Predictions of a model fitted to DFT (not first-principles results).

| Compound | Space group | Functional | vF,rms [×10⁵ m/s] |
|---|---|---|---|
| SrPt2SnAs | P4/nmm, #129 | ML-r2SCAN | 6.2 |
| Zr4RhZn | P4/mmm, #123 | ML-r2SCAN | 3.9 |
| ZrV4Mn5 | P4/mmm, #123 | ML-r2SCAN | 3.6 |
| Mg4Pt3 | C2/m, #12 | ML-r2SCAN | 8 |
| YSc2RhGa3Si2 | Amm2, #38 | ML-r2SCAN | 4.5 |
| AuPt3Si | Cmcm, #63 | ML-r2SCAN | 7.3 |
| CaSi2Sb2 | R-3m, #166 | ML-r2SCAN+rVV10 | 5.5 |
| Y2RuO2 | I4/mmm, #139 | ML-r2SCAN | 6.9 |